ordered InAs₀.₅P₀.₅ in P4̄m2, #115, O substitutional on P (O_P), Δμ at the growth limit of lowest defect ΔHf | ML-r²SCAN+rVV10 with HSE06 band edges (remark: further charges may be stable) | formation energy with the Fermi level at midgap 1.5 eV
GaNb₃Ta₂ in P6₃/mmc, #194, (112̄0) face | ML-r²SCAN | E_vac − EF 3.9 eV
InMg₂S₈Ti₃ in R3̄m, #166 | ML-r²SCAN (remark: without LO-TO splitting) | highest-frequency Γ mode without LO–TO splitting 382 1/cm
NbSe₂ contact to MoSi₂N₄ monolayer | ML-r²SCAN+rVV10 | unrelaxed W_sep 0.3 J/m^2
Al₀.₉Ho₀.₁O₁.₅/Ga₂AsP | ML-r²SCAN with hybrid band edges (remark: a learned potential made the glass; this method failed a lab check; 4f levels left out) | conduction-edge offset (Al₀.₉Ho₀.₁O₁.₅ relative to Ga₂AsP) 1.9 eV
Pb(111) deposited on La-terminated La₂SiO₅(010) | ML-r²SCAN+rVV10 with HSE06 band edges | electron injection barrier 2.4 eV
AgPrSi₂ in Pnma, #62 | ML-r²SCAN | bulk modulus B 93 GPa
C₁₂CaCd₂Rb₆ in R3̄, #148, (112̄0) face | ML-r²SCAN | ionization potential 3.3 eV
Na4ReSn2PdF16 in P-1 | ML-HSE06 | estimated band-gap energy 2.5 eV
interface of In₀.₅₆₂₅Ga₀.₄₃₇₅As₀.₆₈₇₅Sb₀.₃₁₂₅ with In₀.₈₇₅Ga₀.₁₂₅As₀.₅₆₂₅P₀.₄₃₇₅ grown on InP(110) | ML-HSE06 with spin–orbit coupling (remark: this method failed a lab check) | valence band offset ΔEv (positive if lower in In₀.₈₇₅Ga₀.₁₂₅As₀.₅₆₂₅P₀.₄₃₇₅) 0.6 eV
Ag₂CdSSe₃Sn in Cm, #8 | ML-HSE06 | estimated band-gap energy 0.8 eV
amorphous Ga₀.₅₂Se₀.₃₇Ge₀.₁₁ | ML-r²SCAN+rVV10 (remark: a learned potential made the glass) | formation energy E_f -0.3 eV/atom